Task: estimate the ML-r²SCAN result for Zn2MnHf (P21, No. 4).
Answer: formation energy -0.17 eV/atom

Q: What does ML-r²SCAN give for Sn6Sr3BaO16 (R-3m, No. 166)?
A: The formation energy is -2.30 eV/atom.

Task: estimate the ML-r²SCAN result for Rh3Ag14Fe5Al7Zr21 (Cmcm, No. 63).
Answer: formation energy -0.33 eV/atom

Q: What does ML-r2SCAN+rVV10 give for MgBr2·H2O (Pnma, No. 62)?
A: The formation energy is -1.45 eV/atom.

Task: estimate the ML-r²SCAN result for Nb2BaNaO6 (Fm-3m, No. 225).
Answer: formation energy -2.97 eV/atom

Task: estimate the ML-r²SCAN result for FeNiDy (Aem2, No. 39).
Answer: formation energy -0.23 eV/atom

Task: estimate the ML-vdW-DF3-opt2 result for Cd2Mg6SeS7 (P-4m2, No. 115).
Answer: formation energy -1.27 eV/atom

Q: What does ML-r²SCAN give for KTlBa2B2O6 (P-1, No. 2)?
A: The formation energy is -2.53 eV/atom.